Predictions of a model fitted to DFT for known or invented materials

Within ML-r2SCAN+rVV10, a Zn(0001) coating on rutile-type IrO2(100) (remark: this method failed a lab check) is found to have a W_adh (upper limit 2 × metal surface energy) of 1.2 J/m2. Pb(111) on LiF(001) (rock salt structure) was studied in ML-r2SCAN+rVV10 (remark: this method failed a lab check), where its W_adh (upper limit 2 × metal surface energy) equals 0.25 J/m2.